Rough figures, taken from calculations and perturbed at random.

For the segregation energy from bulk Si0.75Ge0.25 of interstitial O at the Si0.75Ge0.25/Si(110) interface (1.19×10¹⁴ cm⁻²) (remark: the alloy is an ordered stand-in), approximate r²SCAN yields about 0.1 eV.
For reference, the approximate HSE06 pairing energy (> 0 is attractive) for neutral defects for a Mg–Cu defect pair (Mg_Ga–Cu_Ga) in zinc-blende gallium arsenide is -0.05 eV.
For a system consisting of Si migration by the vacancy mechanism in Au (Fm-3m, fcc, on Au's site, paired with a vacancy of Au), the approximate r²SCAN solute-vacancy binding energy (positive when binding is favorable) is about 0.32 eV.
According to approximate r²SCAN, the upper-bound migration barrier for 3D percolation for Ge hopping between interstitial positions in lanthanum oxide (P-3m1, No. 164, hexagonal, 4+ charge state) (remark: The lowest form's or the saddle's largest moves, in the smaller cell and then in HSE06, add up to over 0.8 Å, so HSE06's value is less sure) equals 2.1 eV.
Estimated band offset VBM(YInO3) − VBM(ZrS2) for ZrS2(0001) with an YInO3(11-20) overlayer (approximate r²SCAN+rVV10 with HSE06 band edges): about -0.8 eV.
Question: For Sc_Ga or Sc_In at the In0.25Ga0.75As/GaAs(001) interface (0.78×10¹⁴ cm⁻²), what is the change in band lineup (In0.25Ga0.75As minus GaAs) in approximate r²SCAN? Answer: 0.00 eV.
Applied to Al substituting for Ge or Si at the Ge/Si(111) heterointerface (1.95×10¹⁴ cm⁻²), approximate HSE06 gives the interfacial segregation energy (Ge bulk reference) as 0.1 eV.
Note that the approximate r²SCAN W_sep (unrelaxed) for a-HfO2 with a crystalline Zr3AlC4 overlayer, with 4.5 O/nm² at the interface (remark: a learned potential made the glass) is 3.21 J m-2.
